Crystal & Symmetry & Method & E$_{coh}$ [eV atom⁻¹] \\
\hline
zirconium titanium silicide (ZrTi$_{3}$Si$_{4}$) & #6 & ML-r2SCAN & 5.60 \\
silver ruthenium selenide (Ag$_{2}$RuSe$_{3}$) & #9 & ML-r2SCAN+rVV10 & 3.62 \\
intermetallic BaMg$_{5}$Li$_{2}$ & #71 & ML-r2SCAN & 1.72 \\
titanium gold nickel silicide (Ti$_{2}$AuNiSi$_{2}$) & #11 & ML-r2SCAN+rVV10 & 5.45 \\
Ba$_{2}$LaPO$_{6}$ & #225 & ML-r2SCAN & 5.94 \\
Hf3P4 & Pnma & ML-r2SCAN+rVV10 & 6.14 \\
intermetallic Ti$_{3}$In$_{2}$Ga$_{3}$ & #189 & ML-r2SCAN & 3.71 \\
zinc copper nickel oxide (Zn$_{3}$Cu$_{2}$Ni$_{5}$O$_{10}$) & #65 & ML-r2SCAN & 4.38 \\
intermetallic In$_{14}$MgSn & #47 & ML-r2SCAN & 2.34 \\
calcium gold fluoride (CaAu$_{2}$F$_{8}$) & #14 & ML-r2SCAN+rVV10 & 3.58 \\
Pd5AgGe & P4/mmm & ML-r2SCAN & 4.13 \\
Ca$_{4}$P$_{3}$Se & #187 & ML-r2SCAN & 4.12 \\
barium yttrium vanadium oxide (Ba$_{2}$YVO) & #123 & ML-r2SCAN+rVV10 & 4.37 \\
Sr3Hf8Zn3 & C2/m & ML-r2SCAN & 4.36 \\
Si6H12N6O10Zn & P-1 & ML-r2SCAN+rVV10 & 4.81 \\
Ca8Al4BrCl3O12 & P4/nmm & ML-r2SCAN & 5.69 \\
intermetallic Sc$_{2}$TiCo$_{3}$ & #123 & ML-r2SCAN+rVV10 & 5.07 \\
intermetallic Tm$_{5}$Rh$_{2}$In$_{4}$ & #55 & ML-r2SCAN & 4.64 \\
yttrium titanium nitride (Y$_{4}$TiN$_{5}$) & #79 & ML-r2SCAN & 6.38 \\
intermetallic Fe$_{2}$Zn$_{2}$Ir & #194 & ML-r2SCAN & 3.94 \\
intermetallic Rb$_{2}$ZrIr$_{3}$ & #164 & ML-r2SCAN & 4.74 \\
BeGeN$_{2}$ & #162 & ML-r2SCAN & 4.81 \\
intermetallic MgSc$_{15}$Zn$_{9}$Ga$_{2}$ & #193 & ML-r2SCAN & 3.33 \\
intermetallic YPdGa$_{3}$ & #107 & ML-r2SCAN & 4.08 \\
intermetallic V$_{3}$Ag$_{2}$Sn$_{10}$ & #194 & ML-r2SCAN & 3.46 \\
O$_{5}$H$_{18}$Al$_{9}$N & #2 & ML-r2SCAN+rVV10 & 3.74 \\
Sn$_{3}$Bi$_{3}$AsP & #229 & ML-r2SCAN+rVV10 & 3.00 \\
strontium plutonium oxide (SrPuO$_{3}$) & #74 & ML-r2SCAN & 6.08 \\
manganese titanium silicide (Mn$_{4}$Ti$_{3}$Si$_{4}$) & #139 & ML-r2SCAN & 4.70 \\
In$_{4}$Ga$_{3}$B$_{4}$Ru$_{3}$ & #65 & ML-r2SCAN & 4.52 \\
PbAc$_{9}$Ge$_{2}$S$_{8}$ & #129 & ML-r2SCAN & 5.40 \\
RbNdTa2O7 & P4/mmm & ML-r2SCAN & 6.88 \\